interface between BePd and diamond(100) | ML-r2SCAN meta-GGA | interface energy 4.11 J/m²
As(0001)/BiOBr monolayer contact | ML-r2SCAN+rVV10 | unrelaxed work of separation 0.24 J/m²
tribarium phosphate (No. 166), Na substitutional on Ba, at the chemical potential limit most favorable to the defect | ML-r2SCAN with HSE06 band edges (remark: further charges may be stable) | formation energy with Fermi level in mid gap -1.25 eV
Ba0.5Pb0.5ZrO3–LaScO3 heterointerface, strained to Ca0.5Pb0.5SnO3 (001) | an ML model of a dielectric-dependent hybrid + SOC (remark: this method failed a lab check) | electron barrier from the first layer into the second 1.59 eV
ZrZn2 on 3C-SiC(001) | ML-r2SCAN meta-GGA | interface energy 1.67 J/m²
aluminum hafnium niobium silicon oxide glass (Al0.39Hf0.37Nb0.18Si0.06O1.895) | ML-r2SCAN+rVV10 (remark: a learned potential made the glass) | Young's modulus 130 GPa
Mo2NdSbO9 (No. 15) | ML-r2SCAN meta-GGA | formation energy -2.38 eV per atom
Cu(001) coating on ReB2(11−20) | ML-r2SCAN+rVV10 (remark: this method failed a lab check) | work of separation 4.06 J/m²
SbSiSe3(0 0 1) surface (No. 8) | ML-r2SCAN+rVV10 | ionization energy 5.34 eV
K3SrHAs2O8 (C2/m) | ML-r2SCAN meta-GGA | estimated band gap 4.78 eV
VSbTe3 (No. 12) | ML-r2SCAN meta-GGA | mean linear thermal expansion at 300 K 15.1 ppm/K
Fe4CrAlAs3O13 (No. 159) | ML-r2SCAN meta-GGA (remark: without LO-TO splitting) | highest zone-center phonon 874 cm⁻¹